Estimates from a network trained on simulations for materials that may not exist.

BaCu4TiO17Nb4 (P42_12, tetragonal)
functional: ML-r2SCAN
in-plane (ab) electron effective mass: 4.8 m_e

Sr9Cl2O8F16 (I4/mmm, tetragonal)
functional: ML-r2SCAN+rVV10
in-plane (ab) electron effective mass: 1.64 m_e

MnBiCsBr6 (P312, trigonal)
functional: ML-r2SCAN+rVV10
in-plane (ab) electron effective mass: 1.05 m_e

Ba2RaCu2Au4S6 (P-3m1)
functional: ML-r2SCAN
in-plane (ab) electron effective mass: 0.39 m_e

ZrWO4 (I41/amd)
functional: ML-r2SCAN+U
in-plane (ab) electron effective mass: 1.12 m_e

FrScMo2O8 (P-3, trigonal)
functional: ML-r2SCAN
in-plane (ab) electron effective mass: 1.34 m_e

Cs3Hg2Br2I5 (I4/mmm)
functional: ML-r2SCAN+rVV10
in-plane (ab) electron effective mass: 0.221 m_e

RbTl2UBr6 (R3)
functional: ML-r2SCAN+U
in-plane (ab) electron effective mass: 2.56 m_e

BiLaO3 (R-3, rhombohedral)
functional: ML-r2SCAN
in-plane (ab) electron effective mass: 0.89 m_e

TaO2F (tantalum dioxyfluoride) (P3m1, trigonal)
functional: ML-r2SCAN
in-plane (ab) electron effective mass: 0.90 m_e

Cs6UO6 (R-3)
functional: ML-r2SCAN+rVV10
in-plane (ab) electron effective mass: 11.4 m_e

MgFr2GeTe4 (I-42m, tetragonal)
functional: ML-r2SCAN+rVV10
in-plane (ab) electron effective mass: 0.48 m_e

Li2RbCs3As2 (P3m1, trigonal)
functional: ML-r2SCAN+rVV10
in-plane (ab) electron effective mass: 0.238 m_e

Mn2ZrO4 (P4322)
functional: ML-r2SCAN+U
in-plane (ab) electron effective mass: 0.70 m_e

Zn4RbP3 (P3m1, trigonal)
functional: ML-r2SCAN+rVV10
in-plane (ab) electron effective mass: 0.204 m_e

InSr3N3 (P6_3/m, hexagonal)
functional: ML-r2SCAN
in-plane (ab) electron effective mass: 0.244 m_e

Ge3MoO6 (R-3)
functional: ML-r2SCAN+U
in-plane (ab) electron effective mass: 1.93 m_e

MnNa14Ge7H42F2 (P-3m1, trigonal)
functional: ML-r2SCAN
in-plane (ab) electron effective mass: 1.32 m_e

V2Y2Si3O12 (I-42d, tetragonal)
functional: ML-r2SCAN+U
in-plane (ab) electron effective mass: 17.3 m_e

Sr7ZrB6O18 (R-3, rhombohedral)
functional: ML-r2SCAN
in-plane (ab) electron effective mass: 4.2 m_e

Al4GaAgS8 (P-42m, tetragonal)
functional: ML-r2SCAN
in-plane (ab) electron effective mass: 0.48 m_e

VPa2Ra3O9 (P-3m1, trigonal)
functional: ML-r2SCAN+U
in-plane (ab) electron effective mass: 9.7 m_e

K2LiFr3As2 (P3m1, trigonal)
functional: ML-r2SCAN+rVV10
in-plane (ab) electron effective mass: 0.183 m_e

GaSrSbO (P6_3mc, hexagonal)
functional: ML-r2SCAN
in-plane (ab) electron effective mass: 0.194 m_e

CdK2Cs2Sb2 (R-3m, rhombohedral)
functional: ML-r2SCAN+rVV10
in-plane (ab) electron effective mass: 0.31 m_e

Ga3In4AlLi8Te16 (I-4, tetragonal)
functional: ML-r2SCAN+rVV10
in-plane (ab) electron effective mass: 0.55 m_e

HfAg4S4 (I-42m, tetragonal)
functional: ML-r2SCAN+rVV10
in-plane (ab) electron effective mass: 0.35 m_e

CdNa2Rb2As2 (R-3m, rhombohedral)
functional: ML-r2SCAN+rVV10
in-plane (ab) electron effective mass: 0.238 m_e

Rb2KAlH6 (P-3m1)
functional: ML-r2SCAN
in-plane (ab) electron effective mass: 0.43 m_e

CaCl2F8 (I422, tetragonal)
functional: ML-r2SCAN
in-plane (ab) electron effective mass: 1.90 m_e

LaScSi2Se5 (R-3m)
functional: ML-r2SCAN+rVV10
in-plane (ab) electron effective mass: 0.51 m_e